According to ML-r²SCAN with HSE06 band edges, a Fe atom occupying a Ge lattice site in calcium metagermanate (CaGeO3) (space group P-1) (remark: further charges may be stable) has a charge-state transition level (0/−) referenced to the VBM of 2.70 eV.
At the ML-r²SCAN with HSE06 band edges level, a Cr atom occupying a Sn lattice site in Be2SnGeAs4 (space group I-4) (remark: further charges may be stable) shows a charge-state transition level (0/−) referenced to the VBM of 0.54 eV.
At the ML-HSE06 level, N on O's site in AlPO4 (space group P3121) (remark: further charges may be stable) shows a charge-state transition level (0/−) referenced to the VBM of 3.59 eV.
At the ML-HSE06 level, a Cd atom occupying a Zn lattice site in zinc monoxide (ZnO) (space group P63mc) (remark: further charges may be stable) shows a charge-state transition level (0/−) referenced to the VBM of 3.30 eV.
According to ML-DD-RSH-CAM, a Ni atom occupying a Cu lattice site in copper monoxide (CuO) (space group P63mc) (remark: further charges may be stable) has a charge-state transition level (0/−) referenced to the VBM of 3.28 eV.
According to ML-r²SCAN+rVV10 with HSE06 band edges, Sr vacancy in Sr2SiS4 (space group P4) (remark: further charges may be stable) has a charge-state transition level (0/−) referenced to the VBM of 0.98 eV.
At the ML-DD-RSH-CAM level, Pb vacancy in Pb2Sc4HfO12 (space group P1) (remark: further charges may be stable) shows a charge-state transition level (0/−) referenced to the VBM of 2.71 eV.
According to ML-HSE06, a K atom occupying a Ba lattice site in monoclinic barium disilicate (remark: further charges may be stable) has a charge-state transition level (0/−) referenced to the VBM of 0.82 eV.
At the ML-DD-RSH-CAM level, a Mn atom occupying a Zr lattice site in strontium zirconium oxide Sr6ZrO8 (space group Fm-3m) (remark: further charges may be stable) shows a charge-state transition level (0/−) referenced to the VBM of 3.60 eV.
At the ML-HSE06 level, a Mg atom occupying an Al lattice site in barium aluminum mercury telluride BaAl2HgTe5 (space group P1) (remark: further charges may be stable) shows a charge-state transition level (0/−) referenced to the VBM of 0.18 eV.
At the ML-r²SCAN with HSE06 band edges level, an Al-on-N antisite defect in scandium aluminum nitride ScAlN2 (space group Pmc21) (remark: further charges may be stable) shows a charge-state transition level (0/−) referenced to the VBM of 3.21 eV.
At the ML-r²SCAN with HSE06 band edges level, a Li atom occupying a Ra lattice site in rubidium radium arsenide RbRaAs (space group Pnma) (remark: further charges may be stable) shows a charge-state transition level (0/−) referenced to the VBM of 0.22 eV.